crystal; symmetry; functional; remark; result
In4SnAs2Te; #121; ML-r2SCAN+rVV10; -; energy of formation -0.25 eV per atom
amorphous As15Ge31Ga9S45; -; ML-r2SCAN+D3; a learned potential made the glass; formation energy -0.22 eV/atom
CaMg2N2(10-11) [P-3m1]/PdSe(100) [P42/mbc] stack; -; ML-r2SCAN+rVV10 with HSE06 band edges; -; valence offset (film less substrate) 0.14 eV
amorphous Pb26As21S53; -; ML-r2SCAN+rVV10; a learned potential made the glass; formation energy -0.25 eV/atom
LiCo2O4; #15; ML-r2SCAN+U; -; mean electron mass 8.0 electron masses
Ir(111)/Si-terminated Mo5Si3(110) interface; -; ML-r2SCAN+rVV10; this method failed a lab check; work of separation 4.34 J/m²
Pa2SnO2; #139; ML-HSE06 hybrid DFT; -; predicted band gap 0.00 eV
Hf3B2Sb; #63; ML-r2SCAN meta-GGA; -; bulk modulus 149 GPa